Surrogate-model predictions

surrogate r²SCAN+rVV10 run on cubic Th(100) grown on orthorhombic NbB(001) finished: ideal work of separation (W_sep) = 3.22 J/m^2
surrogate r²SCAN+rVV10 run on rhombohedral Bi₂Te₂Se(0001) grown on cubic GaSb(111)B finished: ideal work of separation (W_sep) = 0.33 J/m^2
surrogate r²SCAN+rVV10 run on tetragonal Cu₂ZnGeS₄(001) grown on cubic GaP(110) finished: ideal work of separation (W_sep) = 0.58 J/m^2
surrogate r²SCAN+rVV10 run on cubic CoGa(110) grown on trigonal AgScSe₂(101̄0) (remark: this method failed a lab check: work of separation) finished: ideal work of separation (W_sep) = 1.27 J/m^2
surrogate r²SCAN+rVV10 run on tetragonal KN₃(001) grown on tetragonal CdZnTe₂(100) [zincblende (110)] finished: ideal work of separation (W_sep) = 0.29 J/m^2
surrogate r²SCAN+rVV10 run on tetragonal TaP(101) grown on cubic SrMg(110) finished: ideal work of separation (W_sep) = 2.57 J/m^2
surrogate r²SCAN+rVV10 run on NiAl(110) on ZrSi(210) (FeB structure) (remark: this method has passed no lab check, and failed one on pairs that react) finished: separation work = 2.8 J/m^2
surrogate r²SCAN+rVV10 run on I4/m Zr5Te4(110) on P63/mmc V2AlC(0001) finished: ideal work of separation (W_sep) = 2.52 J/m^2
surrogate r²SCAN+rVV10 run on orthorhombic V₃B₄(001) grown on rhombohedral B₆As(101̄1) (remark: this method failed a lab check: work of separation) finished: ideal work of separation (W_sep) = 3.13 J/m^2
surrogate r²SCAN+rVV10 run on cubic Al(110) grown on tetragonal TaTe₄(100) finished: ideal work of separation (W_sep) = 0.67 J/m^2
surrogate r²SCAN+rVV10 run on tetragonal TaAs(001) grown on rhombohedral InBO₃(101̄1) (remark: this method failed a lab check: work of separation) finished: ideal work of separation (W_sep) = 2.23 J/m^2
surrogate r²SCAN+rVV10 run on P-6m2 NbN(10-11) on Fm-3m Li2Te(111) (remark: this method failed a lab check: work of separation) finished: ideal work of separation (W_sep) = 1.56 J/m^2
surrogate r²SCAN+rVV10 run on hexagonal AlTi₄N₃(0001) grown on cubic YB₁₂(111) finished: ideal work of separation (W_sep) = 8.31 J/m^2
surrogate r²SCAN+rVV10 run on orthorhombic ZrO₂(100) grown on orthorhombic NdBO₃(101) finished: ideal work of separation (W_sep) = 1.66 J/m^2
surrogate r²SCAN+rVV10 run on trigonal CaI₂(0001) grown on orthorhombic ScAlN₂(100) [wurtzite (11-20)] finished: ideal work of separation (W_sep) = 0.37 J/m^2
surrogate r²SCAN+rVV10 run on W(110) (Im3̄m) grown on tetragonal AgAlS₂(103) (remark: this method failed a lab check: work of separation) finished: ideal work of separation (W_sep) = 2.39 J/m^2
surrogate r²SCAN+rVV10 run on SiC(110) (F4̄3m) grown on tetragonal CdSnAs₂(101) finished: ideal work of separation (W_sep) = 1.01 J/m^2
surrogate r²SCAN+rVV10 run on hexagonal C(0001) grown on orthorhombic BaAu₂P₄(001) (remark: this method failed a lab check: work of separation) finished: ideal work of separation (W_sep) = 0.31 J/m^2
surrogate r²SCAN+rVV10 run on Fm-3m Ag(111) on F-43m ZnSe(110) (remark: this method failed a lab check: work of separation) finished: ideal work of separation (W_sep) = 0.75 J/m^2
surrogate r²SCAN+rVV10 run on cubic TbZn(110) grown on hexagonal ScB₂(101̄1) finished: ideal work of separation (W_sep) = 2.47 J/m^2
surrogate r²SCAN+rVV10 run on tetragonal Y₂BiO₂(001) grown on monoclinic CoGe(100) finished: ideal work of separation (W_sep) = 2.99 J/m^2
surrogate r²SCAN+rVV10 run on monoclinic Nb₆C₅(021) grown on cubic YB₆(110) finished: ideal work of separation (W_sep) = 3.27 J/m^2
surrogate r²SCAN+rVV10 run on trigonal Ta₂N(101̄0) grown on cubic K₃OI(110) (remark: this method failed a lab check: work of separation) finished: ideal work of separation (W_sep) = 1.04 J/m^2
surrogate r²SCAN+rVV10 run on orthorhombic ScGe(010) grown on tetragonal Cu₂ZnSnS₄(001) (remark: this method failed a lab check: work of separation) finished: ideal work of separation (W_sep) = 2.02 J/m^2